Estimates for ideal, clean interfaces

estimated r2SCAN+rVV10 run on cubic Nb(111)/rhombohedral Ba2PCl(01-12) interface (remark: this method failed a lab check: work of separation) finished: work of separation = 1.16 J/m²
estimated r2SCAN+rVV10 run on Pmmn CuTe(001) on Pm-3m ScRh3(100) finished: work of separation = 2.22 J/m²
estimated r2SCAN+rVV10 run on trigonal Ta2C(0001)/hexagonal LiPd(10-11) interface finished: work of separation = 3.41 J/m²
estimated r2SCAN+rVV10 run on P-6m2 WC(11-20) on P4/nmm InBi(102) finished: work of separation = 2.15 J/m²
estimated r2SCAN+rVV10 run on cubic Fe3Si(111)/hexagonal Ho(10-11) interface finished: work of separation = 3.55 J/m²
estimated r2SCAN+rVV10 run on hexagonal Re(10-10)/hexagonal Ti2InN(10-10) interface finished: work of separation = 2.89 J/m²
estimated r2SCAN+rVV10 run on cubic Au(100)/cubic Ni(110) interface finished: work of separation = 3.29 J/m²
estimated r2SCAN+rVV10 run on cubic Au(111)/orthorhombic Cr3C(001) interface finished: work of separation = 3.83 J/m²
estimated r2SCAN+rVV10 run on I4/mmm WSi2(001) on P4/mbm Hf3Ge2(100) finished: work of separation = 3.66 J/m²
estimated r2SCAN+rVV10 run on Pnnm Pd2B(110) on F-43m GaN(110) (remark: this method failed a lab check: work of separation) finished: work of separation = 1.67 J/m²
estimated r2SCAN+rVV10 run on V(110) on TiC(001) (rock salt structure) (remark: this method has passed no lab check, and failed one on pairs that react) finished: work of separation = 4.33 J/m²
estimated r2SCAN+rVV10 run on cubic KF(100)/cubic ZnGa2O4(100) interface finished: work of separation = 0.52 J/m²